Neural-network predictions

Compound; Symmetry; Method; Remark; Result
Na2TiO3; Pca21; ML-r2SCAN+rVV10; -; B0 58 GPa
hafnium titanium silicon oxide glass (Ti/(Hf+Ti+Si) = 0.37, Si/(Hf+Ti+Si) = 0.21); -; ML-DFT-r2SCAN; a learned potential made the glass; DC dielectric constant 16.5